1. amorphous La63Co37 oxide: ML-r²SCAN+rVV10 (remark: a learned potential made the glass) mean bond length 2.364 Å
2. a-CoFeZrSi (atomic ratio Co:Fe:Zr:Si = 42:23:10:25): ML-r²SCAN (remark: a learned potential made the glass) mean bond length 2.601 Å